At the ML-r²SCAN level, Sc5SiSe4 [I4/m, tetragonal] shows an interband contribution to ε_2 at 1.5 eV of 3.34.

According to ML-r²SCAN+rVV10, Al2NaTlCl8 [R-3, rhombohedral] has a m*_h,∥c of 9.9 mₑ.

At the ML-r²SCAN level, calcium selenite (CaSeO3) [P2_1/m, monoclinic] shows an infrared intensity I_IR of the strongest IR-active phonon of 683 km/mol.

According to ML-r²SCAN+U shifted to the HSE06 gap, Ti3HgKO8 [Cm, monoclinic] has a zero-frequency electronic birefringence Δn(0) of 0.33.

According to ML-r²SCAN, Cu4GaTl3MnSm6S16 [R-3, rhombohedral] (evaluated at temperature T = 300 K) has a lattice thermal conductivity along [001] of 0.55 W/m·K.

According to ML-r²SCAN, Ba4GaCuGe6Pt8 [P-3m1, trigonal] has a cohesive energy with SOC of 4.67 eV per atom.

According to ML-r²SCAN, Au3Zn3Ti4Sc2Mg6 [Fmmm, orthorhombic] has an optical reflectivity R at 550 nm of 55.3 %.

According to ML-r²SCAN + spin-orbit coupling, NbAg3Te4 [Pmn2_1, orthorhombic] has a valence-band spin splitting of 13.74 meV.